These calculated values have been blurred a little, so none is exact

4H-CSi (P6_3mc), vacancy-Sc pair (V_C–Sc_Si) / approximate HSE06 / trap level Et − Ev (0/−1): 1.84 eV
monoclinic HfO2 (P21/c), Nb on Hf's site next to interstitial N / approximate HSE06 (remark: Nb_Hf–N_i(-2) can rearrange into a lower defect; Nb_Hf–N_i can rearrange into a lower defect; N_i(-3) can rearrange into a lower defect; the host may rearrange around N_i(-3); N_i can rearrange into a lower defect) / Eb (energy released on pairing) for Nb_Hf^{+1} + N_i^{-3} ⇌ (Nb_Hf-N_i)^{-2}: 1.43 eV